Estimates, from a fitted model

Columns: ML-estimated bulk modulus K [GPa]; ML-estimated shear modulus μ [GPa]; ML-estimated thermal conductivity λ [W/m·K]
Sr$_3$Bi$_3$H$_{10}$I$_5$O$_{18}$ 40.1 17.5 0.75
LuRh3 181 76 36.4
MnCo$_6$Sn$_4$ 148 65 11.4
Rb$_4$PbCl$_6$ 14.1 7.1 0.473
PrAs$_5$ 53 28.7 1.82
In$_{0.42}$Zr$_{0.5}$F$_{3.58}$ 47.5 34.7 2.92
Be$_3$Al$_{1.9}$W$_{0.1}$Ge$_6$O$_{18}$ 157 62 7.3
NiH6CN2O3 29.6 16.0 1.91
Cs$_{15}$Co$_4$ 3.85 1.50 2.96
Si0.09Ge0.91C1.017B0.015 184 149 86
B$_{4.5}$Al$_{1.5}$P 157 139 26.6
CaCu$_2$S$_{1.9}$O$_{0.1}$ 79 36.3 1.68
CsEuFe$_4$As$_{1.6}$P$_{2.4}$ 56 41.8 2.53
MoH$_8$S$_4$As$_2$ 12.5 7.7 2.28
orthorhombic Zn$_2$SiH$_2$S$_5$ (Imm2) 38.0 18.5 2.19
K$_2$Se$_{0.4}$Te$_{0.6}$ 15.8 7.7 2.22